The numbers that follow are not calculations or measurements: all are machine-learned estimates of what the specified method would give. Some random noise has been added.

Checked the ML-estimated r2SCAN interfacial dopant segregation energy for a single S atom replacing Ge at the gadolinium disilicide/germanium(111) interface (remark: an idealized interface) and got -2.8 eV.
Entry for Cd on Si's site next to interstitial Mn in zinc-blende SiGe (F-43m, an ordered alloy): ML-estimated HSE06 complex binding energy (neutral pair from neutral constituents, energy released on pairing) = 2.1 eV.
The ML-estimated HSE06 E_b (neutral pair from neutral constituents, energy cost of separating the pair) for P on Al's site next to interstitial Ti in theta-Al2O3 (C2/m) is 4.2 eV.
In this work, the binding energy (positive if they attract) (between neutral defects) for sulfur at an interstitial site complexed with hafnium at an interstitial site in cubic boron monoarsenide (F-43m, #216) at the ML-estimated HSE06 level is 2.1 eV.
Within the ML-estimated HSE06 approximation, the binding energy (positive if they attract) (between neutral defects) for S on Si's site next to interstitial Na in diamond cubic Si (Fd-3m) takes the value about 0.8 eV.
This section concerns the nearest-neighbour configuration of C on the Se sublattice and Si on the W sublattice in single-layer tungsten diselenide, whose neutral binding energy (referenced to the two isolated neutral defects, positive if pairing is favoured) in ML-estimated HSE06 is 1.7 eV.
The table lists the ML-estimated HSE06 binding energy (positive if they attract) (between neutral defects) for a tungsten dopant on a tin site paired with a sodium dopant on a tin site (WSn–NaSn) in rutile SnO2 as about 3.23 eV.
The ML-estimated HSE06 value of the E_b (positive if bound) for neutral pair from neutral constituents for the H_As–Pt_B complex in zinc blende AsB is about 3.5 eV.
ML-estimated HSE06 binding energy (positive if they attract) (between neutral defects) for a defect pair of an Ag interstitial and Co at the La position (Ag$_\text{i}$–Co$_\text{La}$) in rhombohedral LaAlO$_{3}$ (R-3c, No. 167): about 4.9 eV.
The ML-estimated r2SCAN prediction for the interface segregation energy of Ga substituting for Si at the interface between copper disulfide and silicon(100) (remark: an idealized interface) is -1.1 eV.
